Crystal & Method & Remark & Energy of formation ΔE$_f$ [eV/atom] \\
\hline
a-Ta–Si–O–N (21.1 at.% Ta, 11.3 at.% Si, 52 at.% O and 15.5 at.% N) & ML-r²SCAN+rVV10 & a learned potential made the glass & -2.53 \\
a-HfGeAsSe (atomic ratio Hf:Ge:As:Se = 15:17:11:57) & ML-r²SCAN+rVV10 & a learned potential made the glass & -0.54 \\